Estimates, from a fitted model

# ML-estimated bulk modulus B [GPa]; ML-estimated rigidity modulus [GPa]; ML-estimated Debye θ [K]; ML-estimated volume per atom [Å³]; ML-estimated elastic modulus [GPa]
SbTe2SeI8Cl | 12.6, 6.6, 110, 40, 17.0
F-43m Dy0.6Tb0.4CoBi | 85, 43.8, 230, 22, 111
C2/m InVI | 29.6, 16.5, 160, 26, 41.7
Gd2Sn3Ir2Se10 | 59, 26.7, 210, 24, 67
Ti0.68V0.32 | 114, 30.6, 280, 16.3, 80
CoCrFeHf | 179, 74, 350, 13.6, 194
C2/m Pb0.92Sr0.08O2 | 133, 43.9, 280, 14.0, 113
Gd4Y2O9 | 136, 61, 400, 15.5, 161